{"compound": "P-3m1 SnSe2(0001) on P4/nmm BaHfN2(001), fit 2", "method": "ML-r2SCAN+rVV10 with HSE06 band edges", "valence offset (film less substrate) [eV]": -0.71}
{"compound": "RbNdV4O12", "space_group": "No. 15", "method": "ML-r²SCAN", "electronic permittivity": 3.49}
{"compound": "ZnIn2Ga3", "space_group": "No. 8", "system": "Ga hopping between interstitial positions, path: the easiest", "method": "ML-r2SCAN on a learned potential's paths", "migration barrier [eV]": 0.19}
{"compound": "Zn (0001) bonded to HfSi (111)", "method": "ML-r2SCAN+rVV10", "remark": "this method failed a lab check", "work of separation [J/m²]": 1.94}
{"compound": "HgCd2S3", "space_group": "Cc", "system": "Cl on S's site", "method": "ML-r2SCAN+rVV10 with HSE06 band edges", "remark": "further charges may be stable", "transition level above valence band (+1/0) [eV]": 1.50}
{"compound": "Ca2Ir12Si7", "space_group": "P-6", "method": "ML-r²SCAN", "estimated band gap [eV]": 0.00}
{"compound": "trilithium arsenide", "space_group": "No. 194", "method": "ML-r2SCAN+rVV10", "mean electron effective mass [electron masses]": 0.31}
{"compound": "C26H32B2N2P2", "space_group": "P-1", "method": "ML-HSE", "estimated band gap [eV]": 3.91}
{"compound": "NaInSnP2", "space_group": "No. 69", "system": "(010) surface", "method": "ML-r2SCAN+rVV10", "ionization potential [eV]": 4.20}
{"compound": "Y4AsP2", "space_group": "Cmcm", "method": "ML-r2SCAN+rVV10", "formation energy [eV per atom]": -1.58}
{"compound": "Pd5Al2", "space_group": "No. 72", "system": "(112) surface", "method": "ML-r²SCAN", "work function [eV]": 4.71}
{"compound": "LaCrSi3", "space_group": "P63/mmc", "method": "ML-r²SCAN", "bulk modulus [GPa]": 96}
{"compound": "As2BiSeS", "space_group": "No. 9", "method": "ML-HSE", "estimated band gap [eV]": 1.09}
{"compound": "BiH14C9N25O9", "space_group": "No. 14", "method": "ML-r2SCAN+rVV10", "estimated band gap [eV]": 2.92}
{"compound": "amorphous Si14Ge3Se83", "method": "ML-r2SCAN with HSE06's shift", "remark": "a learned potential made the glass; this method failed a lab check", "estimated Tauc gap [eV]": 1.68}
{"compound": "Be3Zr on amorphous Al2O3", "method": "ML-r²SCAN", "remark": "a learned potential made the glass", "unrelaxed work of separation [J/m²]": 2.98}